Machine-learning estimates for real and hypothetical materials (not calculations)

NdCl2·6H2O (P321) | ML-r2SCAN+rVV10 (remark: 4f levels left out) | estimated E$_{gap}$: 5.16 eV